Approximate values from a learned model for possibly hypothetical materials

glassy Al<sub>0.48</sub>Ta<sub>0.34</sub>B<sub>0.18</sub>O<sub>1.2</sub>N<sub>0.42</sub> | ML-r²SCAN with HSE06's shift (remark: a learned potential made the glass; this method failed a lab check) | estimated Tauc band gap 3.94 eV
Na<sub>3</sub>(CN<sub>2</sub>)(N<sub>3</sub>) (Pm-3m, No. 221) | ML-r²SCAN (remark: without LO-TO splitting) | top zone-centre optical mode 2134 cm^-1
LiB<sub>3</sub>S<sub>5</sub> (P-1, No. 2) | ML-r²SCAN+rVV10 | formation energy -0.67 eV atom⁻¹
Ge<sub>2</sub>Te<sub>7</sub>Se<sub>3</sub> (P6<sub>3</sub>/m, No. 176) | ML-PBEsol | shear modulus 8.4 GPa
BiCl<sub>3</sub>O<sub>9</sub> (C2/c, No. 15) | ML-HSE06 | ε<sub>∞</sub> 2.98
GdB<sub>2</sub>–GaAs(110) interface | ML-r²SCAN | interfacial energy per unit area (γ<sub>int</sub>) 0.07 J/m²
hexagonal CdSe(10-10) with a rhombohedral YOF(0001) overlayer | ML-r²SCAN+rVV10 with HSE06 band edges | valence-band edge of YOF above that of CdSe -1.81 eV
amorphous Ta62Al22Y16 oxynitride with 40% N | ML-r²SCAN (remark: a learned potential made the glass) | zero-frequency dielectric constant 20.6
Mn<sub>3</sub>Nb<sub>14</sub>V<sub>2</sub>Mo (R3m, No. 160) | ML-r²SCAN | estimated bandgap 0.00 eV
Ag2MnCO2F6 (P-1), (011)-oriented surface | ML-r²SCAN | E<sub>surf</sub> 0.17 J/m²
glassy (SiO<sub>2</sub>)<sub>0.919</sub>(Ta<sub>2</sub>O<sub>5</sub>)<sub>0.081</sub> | ML-r²SCAN (remark: a learned potential made the glass) | estimated E<sub>g</sub> (with band tails) 4.47 eV
LaSi–AlN(0001) interface | ML-r²SCAN with HSE06 band edges (remark: this method failed a lab check) | φ<sub>Bn</sub> 1.98 eV